- (001) tetragonal CuMg2InSe4 surface [I-4], from the bulk band edges: ML-hybrid DFT (HSE06) valence band maximum below the vacuum level 6.5 eV
- cubic LiZnAs [F-43m]: ML-DFT (r2SCAN) (remark: without LO-TO splitting) ω_max(Γ) 328 cm^-1
- (111) cubic NiMo2O4 surface [Fd-3m], from the bulk band edges: ML-r2SCAN+U valence band maximum below the vacuum level 4.0 eV
- amorphous Al39Fe34Ba27 oxide: ML-r2SCAN+rVV10 (remark: a learned potential made the glass) mass density ρ_m 4.3 g/cc
- a-Si24Sr9.9Al7.5O37.5N21.1: an ML model of a learned potential ρ_mass 3.2 g/cc
- Pd3C on amorphous SiO2: ML-DFT (r2SCAN) (remark: a learned potential made the glass; this method failed a lab check) effective work function (EWF) 4.5 eV
- hexagonal La [P63/mmc], dilute Ir impurity: ML-DFT (r2SCAN) enthalpy of dissolution of the solute from its elemental form -0.8 eV
- LuY6MnSe7 [F-43m]: ML-DFT (r2SCAN) K_0 69 GPa
- monoclinic NaCrSi2O6 [P21/c], neutral missing O atom (v_O), under oxygen-rich conditions: ML-r2SCAN+U formation energy E_f 5.9 eV
- AlAgSeS [Pmma]: ML-hybrid DFT (HSE06) ε_inf 5.4
- monoclinic SrY2Hf2S8 [P21]: ML-r2SCANh ε_inf 6.1
- P42/mnm TaO2(100) on Pm-3m BaZrO3(100), fit 2: ML-r2SCAN+rVV10 with HSE06 band edges (remark: this method failed a lab check) electron injection barrier 0.7 eV
- film of Pm-3m PrCd(110) on Fm-3m ZrO2(111): ML-r2SCAN+rVV10 (remark: this method failed a lab check) work per unit area to separate the interface into two free surfaces 1.3 J m⁻²
- rhombohedral CaGe(BO3)2 [R3], missing Ca atom (v_Ca), growth conditions most conducive to defect formation: ML-r2SCAN with HSE06 band edges (remark: further charges may be stable) defect formation enthalpy with the Fermi energy at midgap 1.5 eV
- monoclinic RbCuTe2 [P21/c]: ML-r2SCAN+rVV10 K_0 23 GPa
- monoclinic BiSeS2 [P21/m]: ML-HSE06 with spin-orbit coupling where it matters, averaged at 300 K, over all directions average hole effective mass (HSE06) 0.7 m0
- amorphous Si90Ti8La2 oxynitride with 65% N: ML-DFT (r2SCAN) (remark: a learned potential made the glass) static dielectric constant ε_0 8
- (511) monoclinic In3AsSe3 surface [Cm]: ML-r2SCAN+rVV10 surface formation energy 0.6 J m⁻²
- F-43m YNiBi(110)/Pmn21 AgCd2GaS4(100) heterojunction: ML-r2SCAN+rVV10 with HSE06 band edges valence band lineup (YNiBi measured from AgCd2GaS4) 1.9 eV
- CoI2 in bilayer form: ML-r2SCAN+rVV10 (remark: this method failed a lab check) energy per unit area required to separate the layers 0.22 J m⁻²
- Sr3Ta in contact with a-ZrO2: ML-DFT (r2SCAN) (remark: a learned potential made the glass; this method failed a lab check) effective work function (EWF) 3.5 eV
- P2/c ZnWO4(010)/C2/m Ga2O3(100) heterojunction: ML-r2SCAN+rVV10 with HSE06 band edges valence band lineup (ZnWO4 measured from Ga2O3) -0.3 eV
- La2BInGe7 [P-1]: ML-DFT (r2SCAN) (remark: without LO-TO splitting) ω_max(Γ) 558 cm^-1
- (411) tetragonal CaV9Si2 surface [I41/amd]: ML-DFT (r2SCAN) surface formation energy 2.1 J m⁻²